Estimated by a model fitted to DFT

Crystal & Functional & Remark & Ideal work of separation [J/m^2] \\
\hline
Fm-3m LiCl(100) on I-42d SiO2(100) & ML-estimated r2SCAN+rVV10 & - & 0.98 \\
Y$_{2}$Ge$_{2}$O$_{7}$(001) (P4$_{3}$2$_{1}$2) covered by Ba$_{2}$ZrS$_{4}$(001) (I4/mmm) & ML-estimated r2SCAN+rVV10 & - & 0.81 \\
Ti$_{9}$Se$_{2}$(010) (Pbam) covered by YbHg(110) (Pm$\bar{3}$m) & ML-estimated r2SCAN+rVV10 & - & 1.9 \\
SrHfO$_{3}$(010) (Pnma) covered by Ga$_{2}$O$_{3}$(100) (C2/m) & ML-estimated r2SCAN+rVV10 & - & 1.93 \\
Pm-3m VTc(110) on Pnma LaYO3(100) & ML-estimated r2SCAN+rVV10 & this method failed a lab check: work of separation & 2.03 \\
TiSe$_{2}$(0001) (P$\bar{3}$m1) covered by YGe(111) (Cmcm) & ML-estimated r2SCAN+rVV10 & - & 1.04 \\
SiC(110) (F$\bar{4}$3m) covered by CdSnAs$_{2}$(110) (I$\bar{4}$2d) & ML-estimated r2SCAN+rVV10 & - & 1.77 \\
SrIn$_{2}$P$_{2}$(0001) (P6$_{3}$/mmc) covered by PbS(111) (Fm$\bar{3}$m) & ML-estimated r2SCAN+rVV10 & - & 0.77 \\
AuSn(10$\bar{1}$1) (P6$_{3}$/mmc) covered by Ni$_{3}$C(10$\bar{1}$4) (R$\bar{3}$c) & ML-estimated r2SCAN+rVV10 & - & 3.25 \\
KDyS$_{2}$(0001) (R$\bar{3}$m) covered by Cs$_{2}$TeBr$_{6}$(111) (Fm$\bar{3}$m) & ML-estimated r2SCAN+rVV10 & - & 0.36 \\
P-6m2 ZrTe(10-10) on Pm-3m Na3OCl(110) & ML-estimated r2SCAN+rVV10 & this method failed a lab check: work of separation & 0.39 \\
Ta3Al2C(110) [P4_132]/Rb2PtCl6(110) [Fm-3m] interface & ML-estimated r2SCAN+rVV10 & this method failed a lab check: work of separation & 1.39 \\